Machine-learning estimates, not calculations

[ML-estimated DFT-HSE06] alpha-SnO (P4/nmm), La on Sn's site next to Mg on Sn's site (remark: shallow levels aren't counted): (+/-) defect level above the top of the valence band = 0.22 eV